{"compound": "amorphous O36H64 at 1.693 g/cm³", "method": "ML-r²SCAN+rVV10", "remark": "a learned potential made the glass", "Young's modulus (Y) [GPa]": 43.2}
{"compound": "amorphous Si59Lu30Ti11 oxide", "method": "ML-r²SCAN+rVV10", "remark": "a learned potential made the glass", "Young's modulus (Y) [GPa]": 81}